Values estimated by a neural network for materials that may not exist (not simulated directly):

[ML-r²SCAN] body-centered tetragonal indium, dilute Nb impurity: solution enthalpy referenced to the pure solute element = 1.20 eV